Compound, Symmetry, Case, Theory, Ionization energy [eV]
Ga2BiSe, P42/m, (100) surface, ML-r²SCAN+rVV10, 4.8
YGe3N5, C2, (210) surface, ML-r2SCAN, 5.2
BaAg2SnS4, I-42m, (100) surface, ML-r²SCAN+rVV10, 5.4
SrEu2Nb2O9, Cmc21, (311) surface, ML-r2SCAN, 5.9
RbCa2YLu4MnS11, C2, (100) surface, ML-r2SCAN, 4.1
potassium zinc bromide (K₃ZnBr₅), I4/mcm, (100)-oriented surface, ML-r²SCAN+rVV10, 6.0
Sr2P2Se6, P21/c, (100) surface, ML-r2SCAN, 5.7
KMnO2(SeO4)·H2O, P21/c, (10-2) surface, ML-r2SCAN, 6.6
PbAs2Se4, P21/m, (001) surface, ML-r²SCAN+rVV10, 5.0
Ag3Sn2Si3P6, I-43m, (110) surface, ML-r2SCAN, 5.1
copper zinc oxide (Cu₂ZnO₃), C2, (301̄)-oriented surface, ML-r2SCAN, 5.4
BaSr(CN₂)₂, R3̄m, (101̄4)-oriented surface, ML-r2SCAN, 4.4
CrAsS, Pnma, (101) surface, ML-LDA, 5.0
Ag2PbGeSeS3, Cm, (010) surface, ML-r2SCAN, 5.7
chromium oxide (Cr₈O₂₁), P1̄, (100)-oriented surface, ML-r²SCAN+rVV10, 7.7
Ba₃MnAs₂WO₁₂, R32, (101̄0)-oriented surface, ML-r2SCAN, 4.1